A fitted model's guesses for possibly hypothetical materials.

We ran ML-r2SCAN+rVV10 on Cs3Rb6Br2ClO3 (No. 2) and found that its electron effective mass for density of states calculations is 0.39 mₑ.